ML estimates for possibly hypothetical materials:

compound  theory  remark  result
amorphous As49Sb38Se13  ML-HSE  a learned potential made the glass  predicted gap without tail states 1.38 eV
glassy Al0.66Si0.19Y0.15O1.59  ML-r²SCAN  a learned potential made the glass  predicted gap with tail states 4.37 eV
glassy La0.48Si0.23Ti0.19Sc0.1O1.71  ML-HSE  a learned potential made the glass  predicted gap with tail states 4.94 eV
amorphous Si77Al14Ti9 oxide  ML-HSE  a learned potential made the glass  predicted gap with tail states 4.79 eV